Calculated results with some random noise added

Calcium substituting for gallium next to magnesium on the gallium site in α-GaN was studied in approximate HSE06, where its transition level below conduction band (-1/-2) equals 1.86 eV.